# Learned estimates of DFT results

formula & space group & functional & hole effective mass mp* [m₀] \\
\hline
rubidium indium ruthenium sulfide (Rb3In3RuS8) & R-3m, No. 166 & ML-r2SCAN & 2.37 \\
magnesium tin oxide (Mg6Sn7O20) & P-1, No. 2 & ML-r2SCAN & 7.0 \\
Ba2V2O7 & P-1 & ML-r2SCAN & 13.3 \\
Lu6H15BrN2O4 & P21, No. 4 & ML-r2SCAN+rVV10 & 3.7 \\
potassium bismuth molybdenum oxide (KBiMo2O8) & P-1, No. 2 & ML-r2SCAN & 2.71 \\
bismuth copper manganese oxide (Bi2CuMnO6) & P-4b2, No. 117 & ML-r2SCAN+U & 2.14 \\
LuSc3(BO3)4 & P-1, No. 2 & ML-r2SCAN & 3.3 \\
BiInTa2O8 & P-1 & ML-r2SCAN+rVV10 & 2.86 \\
radium copper chromium sulfide (RaCuCrS3) & Cmcm, No. 63 & ML-r2SCAN & 1.09 \\
C7H11TaO4 & R3m, No. 160 & ML-r2SCAN+rVV10 & 5.6 \\
potassium scandium selenide (KScSe3) & Cc, No. 9 & ML-r2SCAN+rVV10 & 1.15 \\
sodium indium neptunium fluoride (NaInNpF6) & P-31c, No. 163 & ML-r2SCAN+rVV10 & 4.2 \\